## amorphous P74S26 oxide
ML-r2SCAN+rVV10 results
remark: a learned potential made the glass
mass per unit volume: 2.68 g/cm³

## amorphous Ta86Al14 (at.%)
ML-r2SCAN meta-GGA results
remark: a learned potential made the glass
mass per unit volume: 14.67 g/cm³

## amorphous SiO2–GeO2–Al2O3–Ga2O3 (44.3 mol% SiO2, 42 mol% GeO2, 8 mol% Al2O3, 5.7 mol% Ga2O3)
ML-r2SCAN+rVV10 results
remark: a learned potential made the glass
mass per unit volume: 3.07 g/cm³

## amorphous B44Si56
ML-r2SCAN+rVV10 results
remark: a learned potential made the glass
mass per unit volume: 4.18 g/cm³

## amorphous Ta80Nb20 oxide
ML-r2SCAN+rVV10 results
remark: a learned potential made the glass
mass per unit volume: 6.77 g/cm³

## amorphous N50Te30Ti20
ML-r2SCAN meta-GGA results
remark: a learned potential made the glass
mass per unit volume: 4.94 g/cm³

## amorphous Pb42Te13Se15S30 (at.%)
ML-r2SCAN+rVV10 results
remark: a learned potential made the glass
mass per unit volume: 6.58 g/cm³

## amorphous La46Sr41Ta13 oxide
ML-r2SCAN+rVV10 results
remark: a learned potential made the glass
mass per unit volume: 5.82 g/cm³

## amorphous La2O3-In2O3 (molar ratio 82:18)
ML-r2SCAN+rVV10 results
remark: a learned potential made the glass
mass per unit volume: 6.29 g/cm³

## amorphous Sb52Te17S31 (at.%)
ML-r2SCAN+rVV10 results
remark: a learned potential made the glass
mass per unit volume: 5.13 g/cm³

## amorphous Co56Cr30B14 (at.%)
ML-r2SCAN meta-GGA results
remark: a learned potential made the glass
mass per unit volume: 7.75 g/cm³

## amorphous Sn72Zn22Al6 oxide
ML-r2SCAN+rVV10 results
remark: a learned potential made the glass
mass per unit volume: 6.29 g/cm³